A fitted model's guesses (not first-principles results).

P6₃/mmc PdTe (10-10) on top of P6₃mc GaN (11-20) was studied in ML-r²SCAN+rVV10 with HSE06 band edges (remark: this method failed a lab check), where its Φ_Bn equals 1.42 eV.